Machine-learning estimates, not calculations

Task: estimate the ML-estimated HSE06 result for the 1NN complex of one Cr atom in an interstitial position with the Ag_Al substitutional defect in wurtzite AlN (P63mc).
Answer: charge-conserving binding energy for Ag_Al(-1) + Cr_i(+1) → Ag_Al–Cr_i(0) 2.72 eV

Q: What does ML-HSE06 give for the nearest-neighbour configuration of an interstitial Li atom and W at a site normally held by Hf in monoclinic HfO2?
A: The energy lowering upon pairing, W_Hf(-1) + Li_i(+1) → W_Hf–Li_i(0) is 0.55 eV.